# Estimates from a network trained on simulations for known or invented materials (not simulated directly)

We ran ML-r2SCAN on Mg₈In₇SbF₄₀ (C2) and found that its formation energy per atom is -3.21 eV per atom. We ran ML-r2SCAN on Mg₂Zn₂SiCN₄F₄ (Cc) and found that its formation energy per atom is -1.85 eV per atom. We ran ML-r2SCAN+rVV10 on CsSc₁₃Ti₆S₃₂ (P2/m) and found that its formation energy per atom is -1.93 eV per atom. We ran ML-r2SCAN on BaY₃F₁₁ (Pmma) and found that its formation energy per atom is -3.92 eV per atom. When Zr3Cu4Zn6 (I4/mmm) is calculated with ML-r2SCAN+rVV10, the formation energy per atom is -0.23 eV per atom. We ran ML-r2SCAN+rVV10 on BaSb₂Cl₃F₂₆ (Pna2₁) and found that its formation energy per atom is -1.78 eV per atom. When SrRh₂B₂ (I4/mmm) is calculated with ML-r2SCAN, the formation energy per atom is -0.62 eV per atom. We ran ML-r2SCAN on Ta7Ga6N14 (C2/m) and found that its formation energy per atom is -0.86 eV per atom. We ran ML-r2SCAN on Sr₂ZnRbO₆ (C2/m) and found that its formation energy per atom is -1.64 eV per atom. When SrSc₄In₅ (P4/mmm) is calculated with ML-r2SCAN, the formation energy per atom is -0.49 eV per atom. We ran ML-r2SCAN on Mg₄ON₂ (P-1) and found that its formation energy per atom is -1.41 eV per atom. We ran ML-r2SCAN+rVV10 on Ca₈Bi₅S (I-4) and found that its formation energy per atom is -1.21 eV per atom. When Sr₂Pd₃Rh (I4₁md) is calculated with ML-r2SCAN, the formation energy per atom is -0.45 eV per atom. We ran ML-r2SCAN on LuSc₃O₆ (Ima2) and found that its formation energy per atom is -3.82 eV per atom. We ran ML-r2SCAN on WTcSiP (Pmm2) and found that its formation energy per atom is -0.41 eV per atom. When Y₃Mg₉ZnAu₂ (I4mm) is calculated with ML-r2SCAN, the formation energy per atom is -0.31 eV per atom.